Estimated by a model fitted to DFT

{"compound": "magnesium(0001)/iridium monosilicide (011) (MnP type) interface", "method": "ML-predicted r²SCAN+rVV10", "remark": "this method has passed no lab check, and failed one on pairs that react", "work of separation [J/m²]": 2.31}
{"compound": "P3121 GeO2(10-11) on Fm-3m RbBr(100)", "method": "ML-predicted r²SCAN+rVV10", "work of separation [J/m²]": 0.54}
{"compound": "LaSb5O12(10-14) (R-3m)/lead metaantimonate (10-11) (P-31m)", "method": "ML-predicted r²SCAN+rVV10", "work of separation [J/m²]": 0.85}
{"compound": "lead(001)/niobium nitride (110) (rock salt type) interface", "method": "ML-predicted r²SCAN+rVV10", "remark": "this method has passed no lab check, and failed one on pairs that react", "work of separation [J/m²]": 1.59}
{"compound": "ZrRh3(100) (Pm-3m)/yttrium disilicide (103) (I4_1/amd)", "method": "ML-predicted r²SCAN+rVV10", "work of separation [J/m²]": 5.27}
{"compound": "calcium(111)/hafnium monosilicide (210) (FeB type) interface", "method": "ML-predicted r²SCAN+rVV10", "remark": "this method has passed no lab check, and failed one on pairs that react", "work of separation [J/m²]": 1.86}
{"compound": "LaCd(100) (Pm-3m)/SrPd5(10-10) (P6/mmm)", "method": "ML-predicted r²SCAN+rVV10", "work of separation [J/m²]": 4.25}
{"compound": "Fm-3m ThN(100) on Fm-3m LiF(100)", "method": "ML-predicted r²SCAN+rVV10", "remark": "this method failed a lab check: work of separation", "work of separation [J/m²]": 0.73}
{"compound": "iron platinum (001) (P4/mmm)/gold(110) (Fm-3m)", "method": "ML-predicted r²SCAN+rVV10", "work of separation [J/m²]": 3.53}
{"compound": "bismuth diselenide (10-1) (C2/m)/Ca4As2O(101) (I4/mmm)", "method": "ML-predicted r²SCAN+rVV10", "work of separation [J/m²]": 1.14}
{"compound": "SrAg5(10-10) (P6/mmm)/Cu3Sn(100) (Pmmn)", "method": "ML-predicted r²SCAN+rVV10", "work of separation [J/m²]": 1.85}
{"compound": "strontium yttrium oxide (001) (Pnma)/titanium trisulfide (001) (P2_1/m)", "method": "ML-predicted r²SCAN+rVV10", "work of separation [J/m²]": 0.53}
{"compound": "MgPd(100) (Pm-3m)/zirconium dodecaboride (111) (Fm-3m)", "method": "ML-predicted r²SCAN+rVV10", "work of separation [J/m²]": 3.4}
{"compound": "Sr(111) on WB(112) (α-MoB structure)", "method": "ML-predicted r²SCAN+rVV10", "remark": "this method has passed no lab check, and failed one on pairs that react", "work of separation [J/m²]": 2.17}
{"compound": "CoGa(110) (Pm-3m)/Ru5Si3(110) (Pbam)", "method": "ML-predicted r²SCAN+rVV10", "work of separation [J/m²]": 3.96}
{"compound": "Fddd TiSi2(001) on I41/amd Sn(110)", "method": "ML-predicted r²SCAN+rVV10", "work of separation [J/m²]": 1.75}
{"compound": "P-3m1 Sc2C(01-11) on C2/m Ni3Sn4(100)", "method": "ML-predicted r²SCAN+rVV10", "work of separation [J/m²]": 2.97}
{"compound": "Pm-3m FeNi3(110) on R-3m RbHoS2(10-14)", "method": "ML-predicted r²SCAN+rVV10", "remark": "this method failed a lab check: work of separation", "work of separation [J/m²]": 1.56}
{"compound": "sodium yttrium sulfide (10-11) (R-3m)/gallium phosphide (110) (F-43m)", "method": "ML-predicted r²SCAN+rVV10", "work of separation [J/m²]": 0.62}
{"compound": "Pm-3m NiAl(110) on R3m NiS(02-21)", "method": "ML-predicted r²SCAN+rVV10", "work of separation [J/m²]": 1.81}
{"compound": "ZrPtGe(100) (Pnma)/dicobalt boride (101) (I4/mcm)", "method": "ML-predicted r²SCAN+rVV10", "work of separation [J/m²]": 4.45}
{"compound": "iron(II,III) oxide (110) (Fd-3m)/InGaP2(112) (P-4m2) [zincblende (110)]", "method": "ML-predicted r²SCAN+rVV10", "remark": "this method failed a lab check: work of separation", "work of separation [J/m²]": 1.12}
{"compound": "MgPd(110) (Pm-3m)/lanthanum tantalate (001) (P2_1/c)", "method": "ML-predicted r²SCAN+rVV10", "remark": "this method failed a lab check: work of separation", "work of separation [J/m²]": 1.15}
{"compound": "copper(110) (Fm-3m)/YNi2(111) (Fd-3m)", "method": "ML-predicted r²SCAN+rVV10", "work of separation [J/m²]": 3.3}
{"compound": "antimony(0001)/dimolybdenum nitride (001) (anti-anatase type) interface", "method": "ML-predicted r²SCAN+rVV10", "remark": "this method has passed no lab check, and failed one on pairs that react", "work of separation [J/m²]": 1.46}
{"compound": "Pd3Sn(111) (Pm-3m)/SiGe(110) (F-43m)", "method": "ML-predicted r²SCAN+rVV10", "remark": "this method failed a lab check: work of separation", "work of separation [J/m²]": 2.41}
{"compound": "titanium nitride (100) (Fm-3m)/magnesium germanium arsenide (001) (I-42d)", "method": "ML-predicted r²SCAN+rVV10", "remark": "this method failed a lab check: work of separation", "work of separation [J/m²]": 1.03}
{"compound": "manganese aluminum (001) (P4/mmm)/aluminum(100) (Fm-3m)", "method": "ML-predicted r²SCAN+rVV10", "work of separation [J/m²]": 4.3}
{"compound": "germanium telluride (111) (Fm-3m)/GST124(0001) (R-3m)", "method": "ML-predicted r²SCAN+rVV10", "work of separation [J/m²]": 0.49}
{"compound": "platinum(001)/B-terminated magnesium diboride (0001) (aluminium diboride type) interface", "method": "ML-predicted r²SCAN+rVV10", "remark": "this method has passed no lab check, and failed one on pairs that react", "work of separation [J/m²]": 4.9}
{"compound": "P42/mnm MoO2(101) on P63mc InN(10-10)", "method": "ML-predicted r²SCAN+rVV10", "remark": "this method failed a lab check: work of separation", "work of separation [J/m²]": 1.34}
{"compound": "Pm-3m MgAg(110) on P63/mmc AlTi4N3(0001)", "method": "ML-predicted r²SCAN+rVV10", "work of separation [J/m²]": 3.22}